Estimates for ideal, clean interfaces

## Tm(101̄0) on Co₂B(211)
surrogate r2SCAN+rVV10 results
work of separation: 4.13 J/m²

## Fe₃Al(110) on ScPt(111)
surrogate r2SCAN+rVV10 results
work of separation: 3.31 J/m²

## Ba₃P₁₄(010) on RbLaS₂(101̄1)
surrogate r2SCAN+rVV10 results
work of separation: 0.44 J/m²

## Au(111) on Ba₂ZrO₄(001)
surrogate r2SCAN+rVV10 results
remark: this method failed a lab check: work of separation
work of separation: 0.73 J/m²

## Fm-3m TiN(100) on Pnma GeS(001)
surrogate r2SCAN+rVV10 results
remark: this method failed a lab check: work of separation
work of separation: 0.56 J/m²

## Co₂Si(101) on YSi(111)
surrogate r2SCAN+rVV10 results
work of separation: 3.43 J/m²

## Cu₃Au(100) on YB₁₂(100)
surrogate r2SCAN+rVV10 results
work of separation: 3.45 J/m²

## ScPd₃(110) on cubic ZnS(110)
surrogate r2SCAN+rVV10 results
remark: this method failed a lab check: work of separation
work of separation: 1.78 J/m²

## Sb(0001)/SiO₂(100) (rutile type) interface
surrogate r2SCAN+rVV10 results
remark: this method failed a lab check: a work of adhesion's change between two substrates
work of separation: 0.24 J/m²

## Co₂MnSi(111) on Co₂AlSi₂(0001)
surrogate r2SCAN+rVV10 results
work of separation: 5.46 J/m²

## Pd₂B(101) on FeNi₃(110)
surrogate r2SCAN+rVV10 results
work of separation: 3.7 J/m²

## Fm-3m Co2FeAl(100) on P4/nmm PrOBr(001)
surrogate r2SCAN+rVV10 results
remark: this method failed a lab check: work of separation
work of separation: 0.84 J/m²

## Au(110) on V₈N(110)
surrogate r2SCAN+rVV10 results
work of separation: 4.37 J/m²

## Ru₇B₃(0001) on BaMg₂P₂(0001)
surrogate r2SCAN+rVV10 results
remark: this method failed a lab check: work of separation
work of separation: 2.88 J/m²

## BeS(111)A on MgBr₂(0001)
surrogate r2SCAN+rVV10 results
work of separation: 0.24 J/m²

## Co₂Si(101) on MoP(101̄0)
surrogate r2SCAN+rVV10 results
work of separation: 3.99 J/m²